formula	symmetry	method	Drude plasma frequency [eV]
Sr2ZnIn4Ga3	P-4m2	ML-r2SCAN	4.21